Machine-learning estimates, not calculations

At the ML-estimated r2SCAN+rVV10 level, hexagonal ZrNi3(10-10) on a cubic thorium monoselenide (100) substrate shows a work of separation of 2.65 J/m². At the ML-estimated r2SCAN+rVV10 level, tetragonal iridium oxide (110) on a cubic vanadium(100) substrate shows a work of separation of 5.35 J/m². According to ML-estimated r2SCAN+rVV10, hexagonal zirconium monotelluride (10-11) on a cubic aluminum(100) substrate has a work of separation of 2.08 J/m². According to ML-estimated r2SCAN+rVV10, orthorhombic antimony selenide (100) on an orthorhombic gadolinium scandate (001) substrate has a work of separation of 0.62 J/m². At the ML-estimated r2SCAN+rVV10 level, hexagonal tungsten mononitride (0001) on a trigonal Ba5Nb4O15(0001) substrate (remark: this method failed a lab check: work of separation) shows a work of separation of 1.16 J/m². At the ML-estimated r2SCAN+rVV10 level, P-3m1 PtSe2(0001) on C2/c Ba2ZnO3(001) (remark: this method failed a lab check: work of separation) shows a work of separation of 0.46 J/m². At the ML-estimated r2SCAN+rVV10 level, cubic thulium oxide (110) on an orthorhombic Cs2P3(100) substrate shows a work of separation of 0.67 J/m². At the ML-estimated r2SCAN+rVV10 level, Fm-3m Pd(100) on P-6m2 ZrTe(10-11) shows a work of separation of 3.73 J/m². According to ML-estimated r2SCAN+rVV10, P63/mcm Ti5Si3(0001) on Fd-3m YPt2(100) has a work of separation of 3.65 J/m². According to ML-estimated r2SCAN+rVV10, orthorhombic yttrium monosilicide (010) on a hexagonal carbon(0001) substrate has a work of separation of 0.87 J/m². At the ML-estimated r2SCAN+rVV10 level, tetragonal dicobalt boride (101) on an orthorhombic zinc monoantimonide (010) substrate (remark: this method failed a lab check: work of separation) shows a work of separation of 2.35 J/m². At the ML-estimated r2SCAN+rVV10 level, Fm-3m ScN(100) on R-3m BaSiF6(10-10) shows a work of separation of 0.5 J/m². At the ML-estimated r2SCAN+rVV10 level, tetragonal tin(110) on an orthorhombic palladium monogermanide (101) substrate shows a work of separation of 1.77 J/m². According to ML-estimated r2SCAN+rVV10, Pm-3m TmAu(110) on Pnma MoO3(100) (remark: this method failed a lab check: work of separation) has a work of separation of 2.68 J/m². At the ML-estimated r2SCAN+rVV10 level, tetragonal molybdenum disilicide (001) on a hexagonal yttrium diboride (10-11) substrate shows a work of separation of 2.73 J/m². At the ML-estimated r2SCAN+rVV10 level, cubic BaNbO3(100) on a rhombohedral RbLuSe2(10-11) substrate (remark: this method failed a lab check: work of separation) shows a work of separation of 0.69 J/m². According to ML-estimated r2SCAN+rVV10, cubic thorium(IV) phosphide (110) on a monoclinic arsenic telluride (201) substrate has a work of separation of 1.02 J/m². According to ML-estimated r2SCAN+rVV10, cubic cesium lead fluoride (110) on an orthorhombic antimony selenide (100) substrate has a work of separation of 0.24 J/m². At the ML-estimated r2SCAN+rVV10 level, cubic iridium(110) on a rhombohedral Bi4Se3(0001) substrate shows a work of separation of 2.32 J/m². At the ML-estimated r2SCAN+rVV10 level, titanium disilicide (010) (Fddd) on a hexagonal titanium aluminum carbide 312 (0001) substrate shows a work of separation of 3.78 J/m². At the ML-estimated r2SCAN+rVV10 level, R3m InSe(0001) on Pnma PbBr2(001) shows a work of separation of 0.19 J/m². At the ML-estimated r2SCAN+rVV10 level, R-3m LiPb(10-11) on R-3c AlF3(10-14) (remark: this method failed a lab check: work of separation) shows a work of separation of 0.88 J/m². According to ML-estimated r2SCAN+rVV10, cubic lead telluride (110) on a rhombohedral KLaO2(0001) substrate has a work of separation of 0.32 J/m². At the ML-estimated r2SCAN+rVV10 level, hexagonal Zr2InN(0001) on a hexagonal tungsten carbide (10-10) substrate shows a work of separation of 5.56 J/m².